Estimated by a model fitted to DFT

[surrogate r²SCAN+rVV10] Cr(110) [Im-3m] deposited on ScB12(110) [Fm-3m]: work of separation = 5.3 J/m²
[surrogate r²SCAN+rVV10] R-3m Tl2O(0001) on P63/mmc K3Bi(10-10): work of separation = 0.3 J/m²
[surrogate r²SCAN+rVV10] PtSi(100) [Pnma] deposited on Cu2CdSnTe4(101) [I-42m] (remark: this method failed a lab check: work of separation): work of separation = 1.4 J/m²
[surrogate r²SCAN+rVV10] Cu(110) [Fm-3m] deposited on VN(100) [Fm-3m]: work of separation = 2 J/m²